Throughout this document, values are a machine-learned model's estimates of what the named functional would produce, not calculations or measurements. Some random noise has been added.

Using ML-estimated HSE06, we find that the binding energy (separated minus paired, all defects neutral) for Nb at a site normally held by Zn adjacent to a single N interstitial in zinc-blende ZnTe is about 4.3 eV.
The complex binding energy (sum of the two neutral formation energies minus that of the neutral pair) that ML-estimated HSE06 assigns to Au substituting for B and the Pt_i defect side by side in bulk hexagonal BN is 5.2 eV.
For the nearest-neighbour configuration of Pt occupying one W site and the W vacancy in bulk 2H-WSe2, ML-estimated HSE06 gives the binding energy (cost of moving the two defects far apart, all species neutral) as 0.3 eV.
The ML-estimated HSE06 prediction for the neutral-state binding energy of one C atom in an interstitial position and the C-on-O substitution side by side in polar orthorhombic HfO2 is 3.8 eV.
